Machine-learning estimates, not calculations

estimated r²SCAN+rVV10 gives a Fm-3m ThO2 (111)/Fm-3m K2S (111) junction a work of separation of 0.24 J/m².

estimated r²SCAN+rVV10 predicts that I4/m Ti5Te4(110) on Pnma GdGaO3(100) (remark: this method failed a lab check: work of separation) has a work of separation of 0.71 J/m².